Estimates for ideal, clean interfaces

Pbca PdSe2(001) on P-42m AgIn5Se8(001) by ML-estimated r²SCAN+rVV10 -> work of separation 0.39 J/m2
trigonal Zr5Te6(10-11) on a cubic YPd3(110) substrate by ML-estimated r²SCAN+rVV10 -> work of separation 2.06 J/m2
rhombohedral Bi(0001) on a rhombohedral Ge4As2Te7(0001) substrate by ML-estimated r²SCAN+rVV10 (remark: this method failed a lab check: work of separation) -> work of separation 0.31 J/m2
CrB-type NiB(010) on a palmierite-type Sr3V2O8(0001) substrate by ML-estimated r²SCAN+rVV10 (remark: this method failed a lab check: work of separation) -> work of separation 0.5 J/m2
monoclinic Sr2B2O5(001) on a B3 AlSb(110) substrate by ML-estimated r²SCAN+rVV10 -> work of separation 0.68 J/m2
rhombohedral Sr2NBr(10-14) on a chalcopyrite CuAlTe2(110) substrate by ML-estimated r²SCAN+rVV10 -> work of separation 0.8 J/m2
Cu3Au-type NbIr3(110) on a rhombohedral BiAlO3(11-20) substrate by ML-estimated r²SCAN+rVV10 (remark: this method failed a lab check: work of separation) -> work of separation 3.36 J/m2
Pm-3m Ni3Si(111) on P63/mmc Cr2AlC(0001) by ML-estimated r²SCAN+rVV10 -> work of separation 5.19 J/m2
Fm-3m GdSb(100) on P42/mnm MgF2(110) by ML-estimated r²SCAN+rVV10 (remark: this method failed a lab check: work of separation) -> work of separation 0.91 J/m2
tetragonal Cu2CdSiTe4(001) on a defect chalcopyrite ZnAl2Te4(100) substrate by ML-estimated r²SCAN+rVV10 -> work of separation 0.31 J/m2
Cu3Au(111) on SiO2(001) (α-cristobalite structure) by ML-estimated r²SCAN+rVV10 (remark: this method failed a lab check: a work of adhesion's change between two substrates) -> work of separation 1.54 J/m2
CrSi2-type NbGe2(0001) on an orthorhombic V2B3(010) substrate by ML-estimated r²SCAN+rVV10 -> work of separation 4.31 J/m2